Task: estimate the ML-PBEsol result for Ag$_{3}$La$_{4}$O$_{4}$S$_{4}$ (100) in I$\bar{4}$2m, tetragonal.
Answer: γ$_{surf}$ 0.7 J m-2